Machine-learning estimates for materials that may not exist (not calculations)

With ML-r2SCAN+rVV10 with HSE06 band edges, we obtain for the In(001)/Cs2PtC2(10-10) interface (remark: this method failed a lab check) a barrier height ΦBn of 1.48 eV.
With ML-r2SCAN+rVV10 with HSE06 band edges, we obtain for P-6m2 ZrTe(10-10) on P-3m1 SnS2(0001) (remark: this method failed a lab check) a barrier height ΦBn of 0.27 eV.
Calculations on the LaRh2(110)/CaHI(001) interface with ML-r2SCAN+rVV10 with HSE06 band edges (remark: this method failed a lab check) yield a barrier height ΦBn of 0.74 eV.
Calculations on the Rh2P(111)/ZnGa2S4(100) interface with ML-r2SCAN+rVV10 with HSE06 band edges (remark: this method failed a lab check) yield a barrier height ΦBn of 1.61 eV.
Calculations on the Hf(0001)/ZnSe2(100) interface with ML-r2SCAN+rVV10 with HSE06 band edges (remark: this method failed a lab check) yield a barrier height ΦBn of 1.03 eV.
Calculations on the NbPd3(001)/InI(010) interface with ML-r2SCAN+rVV10 with HSE06 band edges (remark: this method failed a lab check) yield a barrier height ΦBn of 0.51 eV.
Calculations on the 1T'-MoTe2(001)/ε-GaSe(0001) interface with ML-r2SCAN+rVV10 with HSE06 band edges (remark: this method failed a lab check) yield a barrier height ΦBn of 1.06 eV.
Calculations on the AlB2-type YSi2(11-20)/BP(110) interface, fit 3 with ML-r2SCAN+rVV10 with HSE06 band edges (remark: this method failed a lab check) yield a barrier height ΦBn of 1.31 eV.
With ML-r2SCAN+rVV10 with HSE06 band edges, we obtain for the HfRu(100)/SrZrN2(10-14) interface (remark: this method failed a lab check) a barrier height ΦBn of -0.21 eV.
Calculations on the Ni3C(01-12)/CaIr2P2(10-10) interface with ML-r2SCAN+rVV10 with HSE06 band edges (remark: this method failed a lab check) yield a barrier height ΦBn of 0.50 eV.
Calculations on the ZrIr3(110)/MgF2(110) interface with ML-r2SCAN+rVV10 with HSE06 band edges (remark: this method failed a lab check) yield a barrier height ΦBn of 2.69 eV.
With ML-r2SCAN+rVV10 with HSE06 band edges, we obtain for the ScAl3(100)/HgI2(001) interface (remark: this method failed a lab check) a barrier height ΦBn of 0.05 eV.
With ML-r2SCAN+rVV10 with HSE06 band edges, we obtain for the NdGa2(0001)/InAs(111)B interface (remark: this method failed a lab check; 4f levels left out) a barrier height ΦBn of -0.38 eV.
With ML-r2SCAN+rVV10 with HSE06 band edges, we obtain for the HfC(100)/GaBO3(10-11) interface (remark: this method failed a lab check) a barrier height ΦBn of 2.02 eV.
Calculations on the CuAl(11-2)/AlGaN2(010) [wurtzite (10-10)] interface with ML-r2SCAN+rVV10 with HSE06 band edges (remark: this method failed a lab check) yield a barrier height ΦBn of 1.99 eV.
With ML-r2SCAN+rVV10 with HSE06 band edges, we obtain for the TiSi2(010) [Fddd]/BaZnO2(0001) interface (remark: this method failed a lab check) a barrier height ΦBn of 0.77 eV.
With ML-r2SCAN+rVV10 with HSE06 band edges, we obtain for I4/mmm TiH2(101) on R-3m Bi2Te2S(0001) (remark: this method failed a lab check) a barrier height ΦBn of -0.89 eV.
Calculations on Fm-3m Co2MnSi(110) on Fm-3m MgO(100) with ML-r2SCAN+rVV10 with HSE06 band edges (remark: this method failed a lab check) yield a barrier height ΦBn of 3.63 eV.
Calculations on the Mo(110)/Rb2PtS2(011) interface with ML-r2SCAN+rVV10 with HSE06 band edges (remark: this method failed a lab check) yield a barrier height ΦBn of 0.61 eV.
With ML-r2SCAN+rVV10 with HSE06 band edges, we obtain for the ScSe(100)/As2Te3(001) interface (remark: this method failed a lab check) a barrier height ΦBn of 0.05 eV.
Calculations on Fm-3m Cu(100) on P21/c Ba2TiO4(001), fit 2 with ML-r2SCAN+rVV10 with HSE06 band edges (remark: this method failed a lab check) yield a barrier height ΦBn of 2.83 eV.
Calculations on the ScRh3(110)/AlSb(110) interface with ML-r2SCAN+rVV10 with HSE06 band edges (remark: this method failed a lab check) yield a barrier height ΦBn of 1.01 eV.
With ML-r2SCAN+rVV10 with HSE06 band edges, we obtain for the CrSb(0001)/NaBr(100) interface (remark: this method failed a lab check) a barrier height ΦBn of 0.95 eV.
Calculations on Pm-3m YAg(100) on I4/mmm Rb2HgO2(001) with ML-r2SCAN+rVV10 with HSE06 band edges (remark: this method failed a lab check) yield a barrier height ΦBn of 1.14 eV.
Calculations on Pm-3m BaMoO3(110) on Fd-3m Sc2Hf2O7(100) with ML-r2SCAN+rVV10 with HSE06 band edges (remark: this method failed a lab check) yield a barrier height ΦBn of 1.24 eV.
Calculations on the Ti3Se4(10-10)/BaSnO3(100) interface with ML-r2SCAN+rVV10 with HSE06 band edges (remark: this method failed a lab check) yield a barrier height ΦBn of -0.65 eV.
Calculations on the NbGa3(001)/SrSnO3(010) interface with ML-r2SCAN+rVV10 with HSE06 band edges (remark: this method failed a lab check) yield a barrier height ΦBn of 0.31 eV.
With ML-r2SCAN+rVV10 with HSE06 band edges, we obtain for the AlB2-type YSi2(10-10)/KMgF3(100) interface (remark: this method failed a lab check) a barrier height ΦBn of 4.31 eV.
Calculations on the TiSi(001)/Na3P(0001) interface with ML-r2SCAN+rVV10 with HSE06 band edges (remark: this method failed a lab check) yield a barrier height ΦBn of -0.17 eV.
With ML-r2SCAN+rVV10 with HSE06 band edges, we obtain for Fd-3m LuRh2(100) on R-3 MgPSe3(0001) (remark: this method failed a lab check) a barrier height ΦBn of 1.48 eV.
With ML-r2SCAN+rVV10 with HSE06 band edges, we obtain for the Pd16S7(110)/Ca2Ge(011) interface (remark: this method failed a lab check) a barrier height ΦBn of 0.70 eV.
With ML-r2SCAN+rVV10 with HSE06 band edges, we obtain for I4/mcm Ir3Si(110) on P4/nmm Bi2OS2(001) (remark: this method failed a lab check) a barrier height ΦBn of -0.18 eV.